# Learned estimates of DFT results for real and hypothetical materials (not calculations)

- crystalline Ir₃Sc gate electrode on HfO₂: ML-r²SCAN (remark: a learned potential made the glass) work of separation W_sep without relaxation 3.6 J m⁻²